Estimates for ideal, clean interfaces

Re(0001)/Co2Si-type Ni$_{2}$Si(210) interface; ML-estimated r²SCAN+rVV10 (remark: this method has passed no lab check, and failed one on pairs that react); work of separation 4.34 J/m²
hexagonal Hf(10-11)/TiO$_{2}$(110) [P4$_{2}$/mnm]; ML-estimated r²SCAN+rVV10 (remark: this method failed a lab check: work of separation); work of separation 3.45 J/m²